Estimates, from a fitted model

compound | ML-estimated lattice thermal conductivity [W/mK]
Ge4Se2Te3 1.04
SbScY 5.8
TeYZn 3.03
Ag2MnSb4Sr3 1.07
Ti0.4Ta0.6B 58
Nb0.765Ta0.085CoSb [F-43m] 3.49
Bi2Co2Yb 2.68
Sr0.486V0.324CoAs 5.0